Estimates for ideal, clean interfaces

crystal & theory & work of separation [J/m²] \\
\hline
Fm-3m CaO(100) on P63mc InN(10-10) & ML-estimated r2SCAN+rVV10 & 1.07 \\